AlMg2LiTe4 (I-4), (121) facet by ML-r²SCAN+rVV10 -> VBM depth below vacuum 5.7 eV
Sr3Ga2P4 (C2/c), P vacancy by ML-HSE06 (remark: further charges may be stable) -> (0/+) level relative to the valence band maximum 0.9 eV
interface between LaIr5 and H-terminated diamond (001) by ML-r²SCAN with HSE06 band edges (remark: this method failed a lab check) -> φ_Bn 3.7 eV
bilayer NbS3 by ML-r²SCAN+rVV10 (remark: this method failed a lab check) -> work of adhesion (W_ad) 0.34 J/m^2